Surrogate-model predictions

Calculations on Mg(0001) on SnO2(110) (rutile structure) with estimated r²SCAN+rVV10 (remark: this method failed a lab check: a work of adhesion's change between two substrates) yield a work of separation of 2.56 J/m².

Calculations on P63/mmc MoS2(0001) on P21/c La2Si2O7(011) with estimated r²SCAN+rVV10 yield a work of separation of 0.33 J/m².

With estimated r²SCAN+rVV10, we obtain for the AlB2 (0001)/CuSe2 (001) interface a work of separation of 2.01 J/m².

With estimated r²SCAN+rVV10, we obtain for the RhSi (111)/K2O (111) interface (remark: this method failed a lab check: work of separation) a work of separation of 0.74 J/m².

Calculations on the GaAs (111)B/RbYS2 (0001) interface with estimated r²SCAN+rVV10 yield a work of separation of 0.56 J/m².

With estimated r²SCAN+rVV10, we obtain for the KInTe2 (100)/BaAgSb (0001) interface a work of separation of 0.53 J/m².

With estimated r²SCAN+rVV10, we obtain for the Cu15Si4 (100)/V (100) interface a work of separation of 3.81 J/m².

Calculations on the PtSb (10-11)/HgCdO2 (11-1) interface with estimated r²SCAN+rVV10 (remark: this method failed a lab check: work of separation) yield a work of separation of 1.1 J/m².

Calculations on P63/mmc Ti(10-10) on P4/mmm MnIr(101) with estimated r²SCAN+rVV10 yield a work of separation of 4.68 J/m².

Calculations on the In (001)/BaAu2O4 (112) interface with estimated r²SCAN+rVV10 (remark: this method failed a lab check: work of separation) yield a work of separation of 2.96 J/m².

With estimated r²SCAN+rVV10, we obtain for the TbAs (100)/ZnSe (110) interface (remark: this method failed a lab check: work of separation) a work of separation of 0.56 J/m².

Calculations on the MnPt (101)/tetragonal YSi2 (001) interface with estimated r²SCAN+rVV10 yield a work of separation of 2.97 J/m².

With estimated r²SCAN+rVV10, we obtain for the Zr5Ge3 (0001)/TiAl (110) interface a work of separation of 2.87 J/m².

With estimated r²SCAN+rVV10, we obtain for Pm-3m NdZn(110) on P4/mbm Mo3B2(201) a work of separation of 3.39 J/m².

With estimated r²SCAN+rVV10, we obtain for the Ni3P (100)/Zr5Al3C (10-11) interface a work of separation of 4.38 J/m².

With estimated r²SCAN+rVV10, we obtain for I41/a BaMoO4(101) on Fdd2 PtF4(110) a work of separation of 0.7 J/m².